Estimates from a network trained on simulations (not first-principles results):

Al0.6875Ga0.3125Sb/GaAs0.875P0.125 on GaSb(110) | ML-HSE06+SOC (remark: this method failed a lab check) | electron barrier from the first layer into the second: -1.30 eV
Ge0.65625Si0.34375/Ge0.46875Si0.53125 heterojunction, strained to Si0.78125Ge0.21875 (001) | ML-HSE06+SOC (remark: this method failed a lab check) | electron barrier from the first layer into the second: -0.07 eV